Formula	Symmetry	Case	Theory	Result
GaF<sub>4</sub>	Fdd2	300 K	ML-DFT (r2SCAN)	isotopically pure lattice thermal conductivity 2.50 W/(m K)
GdYScInO6	C2	at 300 K	ML-DFT (r2SCAN)	isotopically pure lattice thermal conductivity 6.2 W/(m K)
ThRu2P2	P3221	temperature: 300	ML-DFT (r2SCAN)	mean lattice thermal conductivity with one isotope of each element at 300 K by the Boltzmann equation in r2SCAN 5.8 W/(m K)
Be<sub>2</sub>Ge<sub>3</sub>O<sub>8</sub>	Pmn2<sub>1</sub>	300 K	ML-DFT (r2SCAN)	isotopically pure lattice thermal conductivity 26.8 W/(m K)
Ca<sub>4</sub>NiHf<sub>3</sub>O<sub>12</sub>	P-1	300 K	ML-DFT (r2SCAN)	isotopically pure lattice thermal conductivity 4.3 W/(m K)
Sr<sub>3</sub>Zr<sub>9</sub>Mo<sub>2</sub>N<sub>18</sub>	I4<sub>1</sub>/amd	-	ML-r²SCAN+rVV10	mean lattice thermal conductivity with one isotope of each element at 300 K by the Boltzmann equation in r2SCAN 3.7 W/(m K)
Ba<sub>3</sub>PO<sub>4</sub>N	P-1	temperature: 300	ML-DFT (r2SCAN)	mean lattice thermal conductivity with one isotope of each element at 300 K by the Boltzmann equation in r2SCAN 0.86 W/(m K)
Ba<sub>7</sub>SrLa<sub>8</sub>Se<sub>20</sub>	P1	300 K	ML-r²SCAN+rVV10	isotopically pure lattice thermal conductivity 1.33 W/(m K)